Q: What does ML-r2SCAN+rVV10 with HSE06 band edges give for the SiC₂N₄(100)/ZnFe₂O₄(100) heterointerface?
A: The hole barrier from SiC₂N₄ into ZnFe₂O₄ is -0.10 eV.

Q: What does ML-r2SCAN give for a-HfO₂ with a largely disordered AuMo overlayer (remark: a learned potential made the glass; this method failed a lab check)?
A: The effective work function of the metal on the dielectric is 4.34 eV.

Task: estimate the ML-r2SCAN result for orthorhombic scandium platinum germanide (ScPtGe) in Pnma.
Answer: average linear thermal expansivity at T = 300 K 10.6 ppm/°C

Q: What does ML-r2SCAN give for the tetragonal intermetallic Sr₄AgZn(100) surface in P4/mmm?
A: The vacuum work function is 2.78 eV.